Values estimated by a neural network for possibly hypothetical materials.

Crystal & Space group & Case & Theory & ΔEf without atomic relaxation [eV] \\
\hline
ScTi₂Ga₅ & I4/mmm & neutral gallium vacancy defect, Ga-rich & ML-r²SCAN & 1.37 \\
Ba₄Al₆O₁₂Te & I4̄3m & neutral barium vacancy defect, Ba-rich & ML-r²SCAN & 9.0 \\
AgHg2AlS4 & I-42m & neutral Hg vacancy, Hg-rich & ML-r²SCAN+rVV10 & 2.84 \\
Al₃Fe₄Co₂Ni₃ & Fm3̄m & neutral cobalt vacancy defect, Co-rich & ML-r²SCAN & 1.43 \\
Zr₅SnSb₃ & P6₃/mcm & neutral zirconium vacancy defect, Zr-rich & ML-r²SCAN & 1.52 \\
Nb4CoP & P4/mcc & neutral Co vacancy, Co-rich & ML-r²SCAN & 2.35 \\
Ti₂SiPt₃ & Fddd & neutral silicon vacancy defect, Si-rich & ML-r²SCAN & 2.42 \\
C₂₄H₁₂I₄N₂ & P1̄ & neutral nitrogen vacancy defect, N-rich & ML-r²SCAN & 4.60 \\